## germanium monosulfide (Pbcm, orthorhombic)
ML-r2SCAN with spin–orbit coupling results
VB spin splitting: 0.0 meV

## C10H12Cl2O4 (P2_1/c, monoclinic)
ML-r2SCAN with spin–orbit coupling results
VB spin splitting: 0.0 meV

## SrLa2GeN4 (Cmcm, orthorhombic)
ML-r2SCAN with spin–orbit coupling results
VB spin splitting: 0.0 meV

## NiNb2N4 (C2/c, monoclinic)
ML-r2SCAN with spin–orbit coupling results
VB spin splitting: 0.0 meV